Surrogate-model predictions

Crystal; Theory; Remark; Result
Nb(110)/Y-terminated aluminium diboride-type YB2(0001) interface; ML-r2SCAN+rVV10; this method has passed no lab check, and failed one on pairs that react; reversible work per unit area to separate the interface into two free surfaces 2.61 J/m2
film of MgAl2C2(0001) [P-3m1] on ScAlN2(100) [Pmc21] [wurtzite (11-20)]; ML-r2SCAN+rVV10; -; work per unit area to separate the interface into two free surfaces 1.71 J/m2
film of RuAl(100) [Pm-3m] on MnPt(001) [P4/mmm]; ML-r2SCAN+rVV10; -; work per unit area to separate the interface into two free surfaces 5.52 J/m2
RuAl(110) on Al2O3(11−20) (corundum structure); ML-r2SCAN+rVV10; this method failed a lab check: a work of adhesion's change between two substrates; reversible work per unit area to separate the interface into two free surfaces 1.76 J/m2
Pm-3m FeRh(110) on I4/mcm Ta5Si3(110); ML-r2SCAN+rVV10; -; work per unit area to separate the interface into two free surfaces 4.15 J/m2
Nb(110)/aluminium diboride-type MgB2(10−11) interface; ML-r2SCAN+rVV10; this method has passed no lab check, and failed one on pairs that react; reversible work per unit area to separate the interface into two free surfaces 3.74 J/m2
film of CoSi2(110) [Fm-3m] on Zr2Se(100) [Pnnm]; ML-r2SCAN+rVV10; -; work per unit area to separate the interface into two free surfaces 2.14 J/m2
Pt3Sn(111)/BN(0001) (layered boron nitride type) interface; ML-r2SCAN+rVV10; this method failed its lab check; reversible work per unit area to separate the interface into two free surfaces 0.44 J/m2
film of Ti3AlC(110) [Pm-3m] on SrZrN2(10-14) [R-3m]; ML-r2SCAN+rVV10; this method failed a lab check: work of separation; work per unit area to separate the interface into two free surfaces 2.24 J/m2
film of Nb4AlC3(0001) [P63/mmc] on SnO2(100) [P42/mnm]; ML-r2SCAN+rVV10; this method failed a lab check: work of separation; work per unit area to separate the interface into two free surfaces 4.02 J/m2
film of BiO2(100) [C2/c] on Zn2PN3(100) [Cmc21]; ML-r2SCAN+rVV10; -; work per unit area to separate the interface into two free surfaces 1.36 J/m2
film of LiI(111) [Fm-3m] on GaSe(0001) [P-6m2]; ML-r2SCAN+rVV10; -; work per unit area to separate the interface into two free surfaces 0.2 J/m2
film of Pt2Si(100) [I4/mmm] on Ba3In2O6(001) [I4/mmm]; ML-r2SCAN+rVV10; this method failed a lab check: work of separation; work per unit area to separate the interface into two free surfaces 1.26 J/m2
film of TaN(100) [Fm-3m] on ZnSb(010) [Pbca]; ML-r2SCAN+rVV10; this method failed a lab check: work of separation; work per unit area to separate the interface into two free surfaces 1.27 J/m2
film of TiAlN2(110) [P4/mmm] [rock salt (100)] on BaZnOS(010) [Cmcm]; ML-r2SCAN+rVV10; this method failed a lab check: work of separation; work per unit area to separate the interface into two free surfaces 0.57 J/m2
film of AuZn(100) [Pm-3m] on ZnSe(110) [F-43m]; ML-r2SCAN+rVV10; this method failed a lab check: work of separation; work per unit area to separate the interface into two free surfaces 0.98 J/m2